Rough figures, taken from calculations and perturbed at random

| Formula | Space group | Case | Theory | Remark | Result |
|---|---|---|---|---|---|
| 2H-MoS2 | P63/mmc | Cl on S's site next to O on S's site | approximate HSE | - | E_bind for neutral pair from neutral constituents (> 0 is attractive) 0.16 eV |
| monoclinic hafnium oxide | - | magnesium incorporated on the hafnium sublattice neighboring zirconium incorporated on the hafnium sublattice | approximate HSE | the host may rearrange around Mg_Hf–Zr_Hf(+1); a lower state of Mg_Hf–Zr_Hf(+1) may be missing; the host may rearrange around Mg_Hf(+1) | E_bind for Mg_Hf⁺ + Zr_Hf⁰ -> (Mg_Hf-Zr_Hf)⁺ (> 0 is attractive) -0.01 eV |
| diamond cubic Si | Fd-3m | B on Si's site next to P on Si's site | approximate HSE | - | E_bind for B_Si⁻ + P_Si⁺ -> (B_Si-P_Si)⁰ (> 0 is attractive) 0.74 eV |
| 4H-silicon carbide | - | boron incorporated on the carbon sublattice neighboring germanium incorporated on the silicon sublattice | approximate HSE | - | E_bind for B_C⁰ + Ge_Si⁰ -> (B_C-Ge_Si)⁰ (> 0 is attractive) 0.1 eV |